Compound, Method, Remark, Static relative permittivity ε_r
amorphous As25Ge26Se38Te11, ML-r2SCAN, a learned potential made the glass, 13.5
amorphous Ta78Al22 at 2.373 g/cm³, ML-r2SCAN, a learned potential made the glass, 17.9
a-Hf0.84Al0.11Zr0.03Si0.02O1.12N0.55, ML-r2SCAN, a learned potential made the glass, 21.6
"a-TiO2–SiO2–Y2O3 (69.5 mol% TiO2, 23.5 mol% SiO2, 7 mol% Y2O3)", ML-r2SCAN, a learned potential made the glass, 19.0